Formula; Space group; Theory; Remark; Estimated energy gap [eV]
orthorhombic CrY2B6; Pbam; ML-r²SCAN+rVV10; -; 0.00
orthorhombic BiSmCs2S4; Pmma; ML-r2SCAN; 4f levels left out; 2.10
rhombohedral V2Ta2BaO11; R-3m; ML-r2SCAN; -; 3.06
orthorhombic Mn2NbAl2SiPt2; Fmmm; ML-r2SCAN; -; 0.00